Estimated by a model fitted to DFT

[ML-predicted r²SCAN+rVV10] BaS3 (100) [P-421m] with a ScVO4 (100) [I41/amd] overlayer: work of separation = 0.5 J/m²
[ML-predicted r²SCAN+rVV10] R-3m HgIn(01-12) on Fm-3m Tl2PtCl6(100) (remark: this method failed a lab check: work of separation): work of separation = 0.4 J/m²
[ML-predicted r²SCAN+rVV10] Co2MnSn (111) [Fm-3m] with a Ti5Al2C3 (0001) [R-3m] overlayer: work of separation = 4.7 J/m²
[ML-predicted r²SCAN+rVV10] interface between CoAl (110) and MgGa2O4 (001) (remark: this method failed a lab check: a work of adhesion's change between two substrates): work of separation = 0.9 J/m²
[ML-predicted r²SCAN+rVV10] CsICl2 (01-12) [R-3m] with a CoGe (001) [C2/m] overlayer (remark: this method failed a lab check: work of separation): work of separation = 1.3 J/m²
[ML-predicted r²SCAN+rVV10] Ir2P (111) [Fm-3m] with a Pd2B (010) [Pnnm] overlayer: work of separation = 3.2 J/m²
[ML-predicted r²SCAN+rVV10] MgF2 (100) [P42/mnm] with a RuO2 (110) [P42/mnm] overlayer (remark: this method failed a lab check: work of separation): work of separation = 0.6 J/m²
[ML-predicted r²SCAN+rVV10] ZnS (110) [F-43m] with a BeS (110) [F-43m] overlayer: work of separation = 0.2 J/m²
[ML-predicted r²SCAN+rVV10] BeTe (111)A [F-43m] with an InP (111)A [F-43m] overlayer: work of separation = 1.3 J/m²
[ML-predicted r²SCAN+rVV10] CaZn2As2 (0001) [P-3m1] with a GeTe (111) [Fm-3m] overlayer: work of separation = 0.6 J/m²
[ML-predicted r²SCAN+rVV10] Nb (100) [Im-3m] with an Ag2F (10-10) [P-3m1] overlayer: work of separation = 3.3 J/m²
[ML-predicted r²SCAN+rVV10] Mo2C (101) [Pbcn] with a PdTe2 (0001) [P-3m1] overlayer: work of separation = 2.6 J/m²
[ML-predicted r²SCAN+rVV10] RbF (100) [Fm-3m] with a V2GaC (0001) [P63/mmc] overlayer (remark: this method failed a lab check: work of separation): work of separation = 0.4 J/m²
[ML-predicted r²SCAN+rVV10] Cmce CoGe2(111) on R-3m KYS2(0001) (remark: this method failed a lab check: work of separation): work of separation = 0.3 J/m²
[ML-predicted r²SCAN+rVV10] Hf3Ge2 (110) [P4/mbm] with a Hf3AlN (001) [Cmcm] overlayer: work of separation = 3.4 J/m²
[ML-predicted r²SCAN+rVV10] Fd-3m NdPt2(110) on I-42d CuAlSe2(110) (remark: this method failed a lab check: work of separation): work of separation = 1.7 J/m²